These calculated values have been blurred a little, so none is exact

approximate HSE06 run on 4H-SiC, nearest-neighbor pair of a Be_Si substitution and As at a Si site finished: 0/-1 thermodynamic level (from VBM) = 1.06 eV
approximate HSE06 run on β-Si3N4 [P63/m], N vacancy finished: ε(-1/-2) − E_V = 5.04 eV